Surrogate-model predictions for real and hypothetical materials (not simulated directly).

ML-DFT (r2SCAN) predicts that a neutral O vacancy in BaTi7O9 (space group P4/mmm) (O-rich) has a formation energy of 5.86 eV.